Surrogate-model predictions

yttrium orthoaluminate (010)/magnesium(0001) interface by ML-r2SCAN+rVV10 (remark: this method failed a lab check: a work of adhesion's change between two substrates) => work of separation W_sep 1.99 J/m²
P63/mmc Ti2GaN(0001) on Fd-3m Mg2GeO4(111) by ML-r2SCAN+rVV10 (remark: this method failed a lab check: work of separation) => work of separation W_sep 4.69 J/m²
potassium chloride (100) (Fm-3m) with a Co2FeAl(100) (Fm-3m) overlayer by ML-r2SCAN+rVV10 (remark: this method failed a lab check: work of separation) => work of separation W_sep 0.44 J/m²
palladium silicide (11-21) (P-62m) with an YPt2(111) (Fd-3m) overlayer by ML-r2SCAN+rVV10 => work of separation W_sep 3.04 J/m²
TmMg(110) (Pm-3m) with a V3Sn(100) (Pm-3n) overlayer by ML-r2SCAN+rVV10 => work of separation W_sep 2.76 J/m²
cobalt aluminate (110) (Fd-3m) with a tricalcium tungstate (010) (P21/c) overlayer by ML-r2SCAN+rVV10 => work of separation W_sep 2.8 J/m²
CoGa3(111) (P42/mnm) with a Ti2AlN(0001) (P63/mmc) overlayer by ML-r2SCAN+rVV10 => work of separation W_sep 4.1 J/m²
Li-terminated lithium aluminate (101)/zirconium(0001) interface by ML-r2SCAN+rVV10 (remark: this method failed a lab check: a work of adhesion's change between two substrates) => work of separation W_sep 1.21 J/m²